| formula | space group | functional | remark | result |
|---|---|---|---|---|
| Ag2ThCl8 | C2/m | ML-r2SCAN+rVV10 | - | electron effective mass 4.9 electron masses |
| CaVP2O7 | P21/c | ML-r2SCAN+U | - | bulk modulus 86 GPa |
| SiO2/HfO2 (amorphous, oxide dipole layer with Ba/Al = 50/50) | - | ML-r²SCAN | a learned potential made the glass; this method failed a lab check; the HfO2 is largely crystalline | threshold shift -0.733 V |
| KTlBiAsSe2S2 | R3, rhombohedral | ML-r²SCAN | - | static dielectric constant 24.2 |